Properties predicted by machine learning for materials that may not exist (not first-principles results):

ML-r²SCAN with spin–orbit coupling predicts that RbCsBe2Cl6 (C2/c, No. 15) has a hole-band spin splitting of 0.00 meV.